filled skutterudite UFe4P12, Br_{i} center, in the growth environment that most promotes this defect | ML-r²SCAN with HSE06 band edges (remark: further charges may be stable) | defect formation energy E^f for a mid-gap Fermi level 4.37 eV
ZnInGaO4 in Cmcm, interstitial H, in the growth that favours it most | ML-r²SCAN with HSE06 band edges (remark: further charges may be stable) | defect formation energy E^f for a mid-gap Fermi level -0.26 eV